rhombohedral Y4Rh9Ge5 (R-3m), (01-12) surface plane
functional: ML-r²SCAN
surface formation energy: 1.64 J m-2

monoclinic BaSr2Li3As3 (Pm)
functional: ML-r²SCAN
elastic shear modulus: 29.2 GPa

tetragonal Au2Sn (I4/mmm), (103) surface plane
functional: ML-DFT-LDA
surface formation energy: 0.77 J m-2

In0.125Al0.0625Ga0.8125As/AlSb0.5625As0.4375, pseudomorphic on GaAs(001)
functional: ML-HSE06 + spin-orbit coupling
remark: this method failed a lab check
VBO (first layer − the second layer): -0.29 eV